compound  space group  functional  interband ε2 (1.25 eV)
rhombohedral Zr₂BaAs  R-3m  ML-r²SCAN+rVV10  20.4
Sc3GaNi8  R3m  ML-r2SCAN  42.2